Properties predicted by machine learning for materials that may not exist (not simulated directly):

| Compound | Symmetry | Case | Theory | Result |
|---|---|---|---|---|
| Zn$_2$CaSr$_3$O$_5$S$_2$ | I-4m2, No. 119 | - | ML-DFT-r2SCAN | hole effective mass m$_p$* 1.43 m0 |
| ScCuOS | R-3m, No. 166 | - | ML-DFT-r2SCAN | hole effective mass m$_p$* 1.29 m0 |
| C26H34Br2V6O4 | P-1 | - | ML-r2SCAN+rVV10 | hole effective mass m$_p$* 23.4 m0 |
| AgTlSnS4 | Imma | - | ML-r2SCAN+rVV10 | hole effective mass m$_p$* 0.97 m0 |
| AgLa$_2$CsSe$_4$ | Cmcm, No. 63 | - | ML-DFT-r2SCAN | hole effective mass m$_p$* 1.13 m0 |
| PuCaLiO$_5$ | P-1, No. 2 | - | ML-r2SCAN+U | hole effective mass m$_p$* 4.0 m0 |
| Fr$_3$RbAs$_3$Au$_7$ | R-3, No. 148 | - | ML-r2SCAN+rVV10 | hole effective mass m$_p$* 0.91 m0 |
| ZnN$_3$H$_8$I | P2$_1$/c, No. 14 | - | ML-r2SCAN+rVV10 | hole effective mass m$_p$* 3.4 m0 |
| Sn$_9$TiO$_{20}$ | Cmmm, No. 65 | - | ML-DFT-r2SCAN | hole effective mass m$_p$* 1.73 m0 |
| RhCaLiH$_6$ | F-43m, No. 216 | - | ML-DFT-r2SCAN | hole effective mass m$_p$* 6.8 m0 |
| Nd$_2$Te$_3$ | Pnma, No. 62 | carriers: holes | ML-HSE06 with spin-orbit coupling where it matters, averaged at 300 K, over all directions | average effective mass of holes with the HSE06 hybrid functional 0.44 m0 |
| Li3Ac(BO3)2 | P21/c | - | ML-DFT-r2SCAN | hole effective mass m$_p$* 3.3 m0 |
| PdMgGa$_2$O$_6$ | Pca2$_1$, No. 29 | - | ML-DFT-r2SCAN | hole effective mass m$_p$* 3.9 m0 |
| Ag$_3$KCs$_2$As$_2$ | R-3m, No. 166 | - | ML-r2SCAN+rVV10 | hole effective mass m$_p$* 0.90 m0 |
| OsRbKCl$_6$ | Fm-3m, No. 225 | - | ML-r2SCAN+rVV10 | hole effective mass m$_p$* 5.7 m0 |
| Bi$_2$BaS$_4$ | Pnma, No. 62 | - | ML-r2SCAN+rVV10 | hole effective mass m$_p$* 1.40 m0 |